compound; space group; case; theory; result
Al7AsO48Si16; No. 1; -; ML-r²SCAN; isotope-pure κph at room temperature, averaged over directions (BTE, r2SCAN) 8.1 W/(m·K)
GeRu; No. 198; at a temperature of 300 K; ML-r²SCAN; lattice contribution to thermal conductivity in the isotopically pure limit 9.6 W/(m·K)
Ge2O6Th; No. 15; -; ML-r²SCAN; isotope-pure κph at room temperature, averaged over directions (BTE, r2SCAN) 3.6 W/(m·K)
Ag2I6Th; No. 12; temperature: 300; ML-r2SCAN+rVV10; isotope-pure κph at room temperature, averaged over directions (BTE, r2SCAN) 0.37 W/(m·K)
Bi2CsRb; No. 14; temperature: 300; ML-r²SCAN; isotope-pure κph at room temperature, averaged over directions (BTE, r2SCAN) 0.249 W/(m·K)
Na2MgS2; Ibam; at 300 K; ML-r2SCAN+rVV10; lattice contribution to thermal conductivity in the isotopically pure limit 1.77 W/(m·K)
Li5GeP3; P21/c; -; ML-r²SCAN; isotope-pure κph at room temperature, averaged over directions (BTE, r2SCAN) 1.72 W/(m·K)
O4SrZn3; No. 221; temperature: 300; ML-r²SCAN; isotope-pure κph at room temperature, averaged over directions (BTE, r2SCAN) 3.20 W/(m·K)
CoYF6; R-3; at 300 K; ML-r²SCAN; lattice contribution to thermal conductivity in the isotopically pure limit 2.60 W/(m·K)
Cu2S3Zr; No. 12; -; ML-r²SCAN; isotope-pure κph at room temperature, averaged over directions (BTE, r2SCAN) 1.63 W/(m·K)
Ag4Bi2Mg3Mo3S12; No. 9; -; ML-r2SCAN+rVV10; isotope-pure κph at room temperature, averaged over directions (BTE, r2SCAN) 0.86 W/(m·K)
Co4Mg2S2Sb6Si3Te3; No. 15; temperature: 300; ML-r²SCAN; isotope-pure κph at room temperature, averaged over directions (BTE, r2SCAN) 5.1 W/(m·K)
MgO2Zn; No. 167; at a temperature of 300 K; ML-r2SCAN+rVV10; lattice contribution to thermal conductivity in the isotopically pure limit 11.2 W/(m·K)
B3Mg4N6Na; No. 229; at a temperature of 300 K; ML-r²SCAN; lattice contribution to thermal conductivity in the isotopically pure limit 9.3 W/(m·K)
AgInS3Zn; No. 122; temperature: 300; ML-r²SCAN; isotope-pure κph at room temperature, averaged over directions (BTE, r2SCAN) 1.75 W/(m·K)
CsZn4P3; P4/mmm; -; ML-r2SCAN+rVV10; isotope-pure κph at room temperature, averaged over directions (BTE, r2SCAN) 2.50 W/(m·K)
AgAlGeO4; I-4; at 300 K; ML-r²SCAN; lattice contribution to thermal conductivity in the isotopically pure limit 3.16 W/(m·K)
AlNaTe2; No. 122; -; ML-r²SCAN; isotope-pure κph at room temperature, averaged over directions (BTE, r2SCAN) 0.90 W/(m·K)
CdInLiO3; No. 44; -; ML-r2SCAN+rVV10; isotope-pure κph at room temperature, averaged over directions (BTE, r2SCAN) 6.2 W/(m·K)
O9Pt2V3; No. 100; at a temperature of 300 K; ML-r2SCAN+U+rVV10; lattice contribution to thermal conductivity in the isotopically pure limit 12.8 W/(m·K)
Hg2Mg2O3Te; No. 5; -; ML-r2SCAN+rVV10; isotope-pure κph at room temperature, averaged over directions (BTE, r2SCAN) 1.42 W/(m·K)
Ba3Ca4NbO17Sc; No. 15; at a temperature of 300 K; ML-r²SCAN; lattice contribution to thermal conductivity in the isotopically pure limit 2.24 W/(m·K)
Br4FeLi2; No. 65; at a temperature of 300 K; ML-r2SCAN+U+rVV10; lattice contribution to thermal conductivity in the isotopically pure limit 1.40 W/(m·K)
F6LiSi; No. 2; at a temperature of 300 K; ML-r2SCAN+U; lattice contribution to thermal conductivity in the isotopically pure limit 2.55 W/(m·K)